Estimated by a model fitted to DFT

| formula | theory | remark | work of separation (WoS) [J/m^2] |
|---|---|---|---|
| hexagonal Sr (0001) covered by B2 NdZn (111) | surrogate r²SCAN+rVV10 | - | 1.44 |
| orthorhombic InS (010) covered by hexagonal YGa2 (10-11) | surrogate r²SCAN+rVV10 | this method failed a lab check: work of separation | 1.58 |
| cubic Nb3Pt (110) covered by orthorhombic Cu2SnTe3 (010) | surrogate r²SCAN+rVV10 | - | 2.89 |
| P63/mmc Ti2GaN(10-11) on P63/mmc Ti3SiC2(0001) | surrogate r²SCAN+rVV10 | - | 4.02 |
| P63/mmc Ta4AlC3(0001) on P-3m1 MgBr2(0001) | surrogate r²SCAN+rVV10 | this method failed a lab check: work of separation | 0.17 |
| cubic K2Pt (110) covered by hexagonal BaAg5 (11-21) | surrogate r²SCAN+rVV10 | this method failed a lab check: work of separation | 0.98 |
| P63/mmc Ti2InN(0001) on P4/nmm SrTiN2(001) | surrogate r²SCAN+rVV10 | this method failed a lab check: work of separation | 0.91 |
| face-centered cubic Au (100) covered by orthorhombic Ru2Si (010) | surrogate r²SCAN+rVV10 | - | 3.08 |
| Cmcm NiB(110) on R-3m CuInO2(11-20) | surrogate r²SCAN+rVV10 | this method failed a lab check: work of separation | 1.83 |
| tetragonal Ba2CaWO6 (110) covered by tetragonal LaOF (001) | surrogate r²SCAN+rVV10 | - | 1.3 |
| R-3m MoB2(10-14) on P-3m1 MgBe2N2(0001) | surrogate r²SCAN+rVV10 | this method failed a lab check: work of separation | 1.28 |
| P21/m NbSe3(001) on Fm-3m HgF2(110) | surrogate r²SCAN+rVV10 | this method failed a lab check: work of separation | 1.01 |